These calculated values have been blurred a little, so none is exact

Compound, Symmetry, Case, Theory, Result
SiC, F-43m, "diffusing Co interstitials [0], 3C, unpaired electrons: 1", approximate HSE06, activation energy for migration (in all three dimensions) 2.64 eV
polar orthorhombic HfO2, -, C-on-O substitution and Mg on the Hf sublattice on neighbouring sites, approximate HSE06, binding energy (positive if they attract) (C_O(+3) + Mg_Hf(-2) → C_O–Mg_Hf(+1)) 2.51 eV
zinc-blende CdTe, F-43m, In_Cd substitutional defect and the Te vacancy side by side, approximate HSE06, binding energy (positive if they attract) (In_Cd(+1) + v_Te(+2) → In_Cd–v_Te(+3)) -0.62 eV
GeO2, P42/mnm, "-4 state of substitutional Hf on the Ge sublattice diffusing with a Ge vacancy, rutile", approximate HSE06, rate-limiting migration barrier (along [1 1 0]) 3.31 eV